Neural-network predictions (not first-principles results)

a-S-Ti-Sb (28 at.% Ti and 22 at.% Sb, balance S) by an ML model of a learned potential => density ρ 4.1 g/cm³